## C16H16Br2O2Sn in Cc
ML-HSE06 results
predicted least direct gap with spin-orbit coupling: 4.68 eV